Machine-learning estimates, not calculations

## P6<sub>3</sub>/mmc Pt<sub>2</sub>Si<sub>3</sub>(10-10)/Pm-3m SrTl(100)
ML-predicted r2SCAN+rVV10 results
work of separation: 2.1 J/m²

## F-43m TiNiSn(110)/Fddd Sc<sub>2</sub>Te<sub>3</sub>(001)
ML-predicted r2SCAN+rVV10 results
work of separation: 2 J/m²

## Pnma Ni<sub>2</sub>Si(100)/P4/ncc Sr<sub>3</sub>SiO<sub>5</sub>(100)
ML-predicted r2SCAN+rVV10 results
remark: this method failed a lab check: work of separation
work of separation: 1.2 J/m²

## Fm-3m TaN(100) on Pa-3 MgSe2(110)
ML-predicted r2SCAN+rVV10 results
remark: this method failed a lab check: work of separation
work of separation: 1.7 J/m²

## P212121 BaSiO3(001) on Fm-3m Rb2O(111)
ML-predicted r2SCAN+rVV10 results
work of separation: 0.4 J/m²

## Fddd TiSi2(010) on R-3m Sb(01-15)
ML-predicted r2SCAN+rVV10 results
work of separation: 1.5 J/m²

## P2<sub>1</sub>/c ZnAs<sub>2</sub>(100)/F-43m AlP(100)
ML-predicted r2SCAN+rVV10 results
work of separation: 1 J/m²

## C2/m CuAl(001)/I4/mmm La<sub>2</sub>BiO<sub>2</sub>(101)
ML-predicted r2SCAN+rVV10 results
work of separation: 1.5 J/m²

## Pm-3m TmIn<sub>3</sub>(100)/Cmcm LaRh(010)
ML-predicted r2SCAN+rVV10 results
work of separation: 1.9 J/m²

## Fd-3m LaRh<sub>2</sub>(100)/I4/mmm VNi<sub>3</sub>(001)
ML-predicted r2SCAN+rVV10 results
work of separation: 4 J/m²

## P6<sub>3</sub>/mmc MnAs(10-10)/Im-3m Cr(111)
ML-predicted r2SCAN+rVV10 results
work of separation: 2.9 J/m²

## Pm-3m HoTl(100)/Pnma PtGe(011)
ML-predicted r2SCAN+rVV10 results
work of separation: 3.2 J/m²

## Pm-3m MgPd(110)/F-43m AlSb(110)
ML-predicted r2SCAN+rVV10 results
remark: this method failed a lab check: work of separation
work of separation: 1.6 J/m²

## P63/mmc Pm(0001) on R-3c Ga2O3(01-12)
ML-predicted r2SCAN+rVV10 results
remark: this method failed a lab check: work of separation
work of separation: 2.4 J/m²

## Ca(111) on top of Nb-terminated aluminium diboride-type NbB<sub>2</sub>(0001)
ML-predicted r2SCAN+rVV10 results
remark: this method has passed no lab check, and failed one on pairs that react
work of separation: 2.1 J/m²

## I4/mmm WSi<sub>2</sub>(110)/F-43m SiC(110)
ML-predicted r2SCAN+rVV10 results
remark: this method failed a lab check: work of separation
work of separation: 3 J/m²